These notes report only estimates from a machine-learned model of what the named methods would give, not calculations or measurements. Some random noise has been added.

At the ML-estimated r2SCAN level, the work of separation after relaxation for a layer of Cd(0001) on a substrate of SiC(110) (zinc blende structure) with 4.4e14 H atoms per square centimetre sandwiched between them (remark: not checked against measurements) is about 0.7 J/m².
Turning to Sb(0001) bonded to calcium hexaboride-type YB6(111) with H at 13.8 atoms per nm² in between (remark: not checked against measurements), the ML-estimated r2SCAN relaxed work of separation (cost per unit area of detaching the film, with the impurity on the more favourable face) amounts to 0.0 J/m².
With the ML-estimated r2SCAN+rVV10 functional, the relaxed work of adhesion for an interface holding 2.9 atoms/nm² of H between Cd(0001) and M′-fergusonite-type YTaO4(-111) (remark: this method failed a lab check: a work of adhesion's change between two substrates) works out to 0.6 J/m2.
With exchange and correlation described by ML-estimated r2SCAN+rVV10, the relaxed adhesion energy (work per area to split the interface, minimized over which surface keeps the impurity) for Y(0001) on polar orthorhombic hafnia-type HfO2(210) with 7.0 Cr atoms per square nanometre between them (remark: this method failed a lab check: a work of adhesion's change between two substrates) is 2.1 J/m².
For the relaxed separation energy per unit area for β-YF3-type YF3(111) coated with In(101), with an amount of F equivalent to 1/2 ML at the boundary (remark: not checked against measurements), the ML-estimated r2SCAN value is 0.8 J/m2.
The predicted interfacial work of separation for the Mo(110)/ζ-Fe2N-type Mo2C(101) interface after the addition of Cl at 13.0 atoms per nm² (remark: not checked against measurements), using ML-estimated r2SCAN, is 2.0 J/m².
System: an overlayer of Al(111) on rock salt-type HfC(110) with S at a coverage of 1/4 ML at the buried interface (remark: this method has passed no lab check, and failed one on pairs that react); functional: ML-estimated r2SCAN+rVV10; interfacial work of separation (both surfaces relaxed, impurity retained by the one that binds it more strongly): about 2.4 J/m².
For the relaxed separation work of Nb(110) on rock salt-type MgO(001) with 5.7 atoms of H per square nanometre trapped beneath the film (remark: this method failed a lab check: a work of adhesion's change between two substrates), ML-estimated r2SCAN+rVV10 yields 0.7 J/m2.
ML-estimated r2SCAN puts the relaxed work of separation for matlockite-type BiOCl(001) covered first with 0.20 ML of F and then with Pt(001) (remark: not checked against measurements) at 0.2 J/m2.
The ML-estimated r2SCAN+rVV10 data give the relaxed separation energy per unit area for Tl(0001) bonded to TaN-ended TaN(11-21) (ε-TaN structure) with 12.4 atoms/nm² of Al in between (remark: this method has passed no lab check, and failed one on pairs that react) as 1.34 J/m².
The ML-estimated r2SCAN+rVV10 prediction for the relaxed work of separation of CuPd(110) on zircon-type YVO4(100) with Ti at 1/2 monolayer coverage trapped beneath the film (remark: this method failed a lab check: a work of adhesion's change between two substrates) is 2.37 J/m2.
Based on ML-estimated r2SCAN+rVV10, the impurity-modified work of separation for a layer of Cr(110) on a substrate of NbN(110) (rock salt structure) with O at a coverage of 0.44 ML sandwiched between them (remark: this method has passed no lab check, and failed one on pairs that react) is estimated at about 2.0 J/m².
For the interfacial work of separation for the interface between Cd(0001) and B-ended aluminium diboride-type ScB2(11-21) containing F at 0.82 monolayer coverage (remark: not checked against measurements), the ML-estimated r2SCAN value is 0.04 J/m2.
If you need the relaxed work of separation (cost per unit area of detaching the film, with the impurity on the more favourable face) for the interface between Cu(001) and fluorite-type CaF2(111) containing 6.6 atoms of H per square nanometre (remark: not checked against measurements), ML-estimated r2SCAN gives about 0.3 J/m2.
Next is CaO(001) (rock salt structure) coated with Fe(110), with a sheet density of 9.6e14 H atoms per cm² at the boundary (remark: this method failed a lab check: a work of adhesion's change between two substrates), where ML-estimated r2SCAN+rVV10 puts the film-substrate work of separation (including relaxation, with the impurity remaining on the surface where it is more stable) at 0.7 J/m2.
The short answer is that the ML-estimated r2SCAN relaxed separation work for the La(111)/TaB(111) (CrB structure) interface after the addition of an amount of F equivalent to 1.43 ML (remark: not checked against measurements) is 1.9 J/m2.
ML-estimated r2SCAN+rVV10 relaxed separation energy per unit area for an interface holding F impurities at 1.3e15 cm⁻² between Ir(111) and quartz-type GeO2(0001) (remark: this method failed a lab check: a work of adhesion's change between two substrates): 0.35 J/m².
What does ML-estimated r2SCAN+rVV10 give for the relaxed work of separation (cost per unit area of detaching the film, with the impurity on the more favourable face) of the interface between Sn(100) and TaN(001) (rock salt structure) containing Cl at 0.80 monolayer coverage (remark: this method has passed no lab check, and failed one on pairs that react)? 0.41 J/m².
